Note: every value here is a machine-learned estimate of the named method's result; none was calculated or measured. Some random noise has been added.

Note on the Sr/SiGe(001) interface with substitutional Sb on the Si site (remark: an idealized interface): interface segregation energy (lowest-energy interface site minus semiconductor bulk site) with estimated r2SCAN is -2.6 eV.
The short answer is that the estimated r2SCAN dopant segregation energy for the Mo interstitial at the interface between Lu (hcp) and Si(111) (remark: an idealized interface) is -3.5 eV.
The estimated r2SCAN value of the segregation energy (dopant energy at the best interface site minus that inside the semiconductor) for one Sb atom in place of a host Si atom at an interface site in the Ga (α-gallium)/Si(001) stack (remark: an idealized interface) is -1.2 eV.
For an interface between ErSi (CrB type) and Ge(001) containing one Li atom in an interstitial position (remark: an idealized interface), estimated r2SCAN gives the segregation energy (energy change on moving the dopant from inside the semiconductor to its most stable interface site) as -0.6 eV.
Estimated r2SCAN | the Pt3In/Si(110) heterointerface hosting one Na atom in an interstitial position (remark: an idealized interface) | interface segregation energy | about -1.57 eV
For the Pd_i defect at the boundary between Si(001) and a film of PtGe2 (CaCl2 type) (remark: an idealized interface), the dopant segregation energy (positive if the dopant prefers the semiconductor interior to every interface site) expected from estimated r2SCAN is about -1.8 eV.
Estimated segregation energy (dopant energy at the best interface site minus that inside the semiconductor) for the Ag_i defect at the interface of Ge(001) with an overlayer of HfGe2 (C49) (remark: an idealized interface) (estimated r2SCAN): -2.21 eV.
The estimated r2SCAN prediction for the bulk-to-interface segregation energy of the Ni3Ge/Si(111) interface with one O atom in an interstitial position (remark: an idealized interface) is 0.65 eV.
For the Sb/Si(001) interface with a single Mn interstitial (remark: an idealized interface), estimated r2SCAN gives the segregation energy per atom (most stable interface position minus a position inside the semiconductor) as -0.64 eV.
In this work, the dopant segregation energy for Tl (hcp) on Ge(001) with C substituting for Ge at the interface (remark: an idealized interface) at the estimated r2SCAN level is about -0.3 eV.
The estimated r2SCAN result for the interfacial segregation energy (energy at the preferred interface site, taking the semiconductor interior as zero) of TiNi2Ga on Si(111) with S at an interstitial site at the interface (remark: an idealized interface) is -0.4 eV.
Estimated r2SCAN predicts the dopant segregation energy (positive if the dopant prefers the semiconductor interior to every interface site) for Al at a site normally held by Si at the junction of SiO2 and SiGe3(001) (remark: an idealized interface; a learned potential made the glass) to be -0.4 eV.
